However they are worded, all statements below give machine-learned estimates of the named method's results, not calculations or measurements. Some random noise has been added.

Applied to one Nb atom in an interstitial position at the interface of SiGe(001) with an overlayer of HfGe (remark: an idealized interface), ML-estimated r2SCAN gives the minimum segregation energy (interface minus semiconductor interior, at the most favourable site) as about -2.4 eV.
The entry for the In-on-Si substitution at the SiGe(001) face beneath a layer of Hf2Ga (relaxed from COD 1524524) (remark: an idealized interface) records the ML-estimated r2SCAN segregation energy (best interface site versus semiconductor bulk, negative values favour pile-up) as -1.16 eV.
When the Cu (fcc)/Si(111) heterointerface hosting substitutional In (remark: an idealized interface) is treated with ML-estimated r2SCAN, the segregation energy (energy change on moving the dopant from inside the semiconductor to its most stable interface site) is -1.16 eV.
Question: For the Se_Si substitutional defect at the interface of NiSi on SiGe(110) (remark: an idealized interface), what is the dopant segregation energy in ML-estimated r2SCAN? Answer: about -1.65 eV.
Note that the ML-estimated r2SCAN bulk-to-interface transfer energy (dopant energy at the best interface site minus that in the semiconductor) for the Pt_i defect at the junction of Cu (fcc) and Si(110) (remark: an idealized interface) is -1.6 eV.
System: the vanadium interstitial at the interface between amorphous HfO2 and Si(001) (remark: an idealized interface; a learned potential made the glass); functional: ML-estimated r2SCAN; segregation energy (dopant energy at the best interface site minus that inside the semiconductor): about 0.1 eV.
Using ML-estimated r2SCAN, we find that the solute segregation energy (energy with the dopant at its preferred interface site less that with it in the semiconductor) for one Bi atom in place of a host Si atom where CaPb3 meets Si(001) (remark: an idealized interface) is -1.9 eV.
Checked the ML-estimated r2SCAN segregation energy (final minus initial energy as the dopant leaves the semiconductor interior for the best interface site) for Zr at an interstitial site at the interface that Si(111) forms with TaB2 (AlB2 type) (remark: an idealized interface) and got -1.8 eV.
Based on ML-estimated r2SCAN, the segregation energy per dopant atom for the NbGe2/Si(001) interface with the P-on-Si substitution (remark: an idealized interface) is estimated at -0.9 eV.
System: S occupying one Ge site at an interface site in the ScPd3/Ge(111) stack (remark: an idealized interface); functional: ML-estimated r2SCAN; segregation energy (dopant energy at the best interface site minus that inside the semiconductor): -1.8 eV.
For the bulk-to-interface transfer energy (dopant energy at the best interface site minus that in the semiconductor) of an extra Pd atom between lattice sites located at the SiGe(110)/GdSi boundary (remark: an idealized interface), ML-estimated r2SCAN yields -3.1 eV.
Here the solute segregation energy (energy with the dopant at its preferred interface site less that with it in the semiconductor) for B on the Si sublattice in the interfacial region of amorphous SiO1.22N0.52/Si(001) (remark: an idealized interface; a learned potential made the glass) is given by ML-estimated r2SCAN as about -0.3 eV.
Checked the ML-estimated r2SCAN segregation energy (final minus initial energy as the dopant leaves the semiconductor interior for the best interface site) for Sb occupying one Si site at the Si(001) face beneath a layer of Hf3Si2 (remark: an idealized interface) and got about -0.6 eV.
ML-estimated r2SCAN predicts the segregation energy for one Ru atom in an interstitial position placed at the NiP-on-Si(110) interface (remark: an idealized interface) to be about -1.8 eV.
This section concerns the Ni2Si/Ge(001) heterointerface hosting the B-on-Ge substitution (remark: an idealized interface), whose segregation energy (best interface site versus semiconductor bulk, negative values favour pile-up) in ML-estimated r2SCAN is 0.03 eV.
The ML-estimated r2SCAN data give the bulk-to-interface transfer energy (dopant energy at the best interface site minus that in the semiconductor) for one C atom in an interstitial position at the buried interface of Mo3Ge (A15)-covered Si(110) (remark: an idealized interface) as about -2.0 eV.
The ML-estimated r2SCAN number for the best-site segregation energy (interface minus semiconductor interior) of one Ni atom in an interstitial position at the interface that SiGe(001) forms with Ti (remark: an idealized interface) is about -1.6 eV.
